Surrogate-model predictions

| formula | symmetry | case | method | remark | result |
|---|---|---|---|---|---|
| BN | F-43m | Lu in place of one B atom paired with substitutional Na on the B sublattice | estimated HSE06 | - | energy released by the reaction Lu_B(+1) + Na_B(+1) → Lu_B–Na_B(+2) 1.55 eV |
| α-Al2O3 | - | H_i interstitial beside an In_Al substitution | ML-HSE06 | shallow levels aren't counted | transition level above valence band (+1/-1) 5.28 eV |
| SiC | - | Cu_Si with a neighbouring V_Si in the -2 charge state, 4H | ML-r2SCAN | - | long-range migration barrier 3.15 eV |
| monoclinic HfO2 | P21/c | interstitial Hf beside Nb substituting for Hf | ML-predicted HSE06 | - | binding energy of the complex formed via Nb_Hf(-1) + Hf_i(+1) → Nb_Hf–Hf_i(0) 1.34 eV |
| HfZrO4 | Pc | nearest-neighbour configuration of Sc substituting for Hf and a single Zr atom replacing Hf, an ordered alloy | surrogate HSE06 | - | energy released by the reaction Sc_Hf(-1) + Zr_Hf(0) → Sc_Hf–Zr_Hf(-1) 0.03 eV |
| ZrO2 | - | Ti on interstitial sites [+4], tetragonal | ML-estimated HSE06 | - | migration barrier 2.51 eV |
| InGaZnO4 | P2/m | Be on Zn's site next to a vacancy of Ga, an ordered alloy | ML-estimated HSE06 | shallow levels aren't counted | thermodynamic -2/-3 level above the valence band 1.8 eV |
| wurtzite GaN | - | W(i)^+1 | ML-predicted r2SCAN | - | migration enthalpy 1.21 eV |
| Si2N2O | Cmc21 | F migration by the interstitial mechanism, orthorhombic, charge +1 | surrogate r2SCAN | - | activation energy for migration 1.26 eV |
| SrTiO3 | I4/mcm | As_int, q = -1, tetragonal | ML-predicted r2SCAN | - | migration barrier 1.09 eV |
| monoclinic Ga2O3 | - | Ge atom occupying a Ga site paired with Ta substituting for Ga | ML-predicted HSE06 | - | binding energy (positive if they attract) (Ge_Ga(+1) + Ta_Ga(+1) → Ge_Ga–Ta_Ga(+2)) -0.32 eV |
| anatase TiO2 | - | Lu_Ti substitution next to Te substituting for O | surrogate HSE06 | - | neutral binding energy 1.14 eV |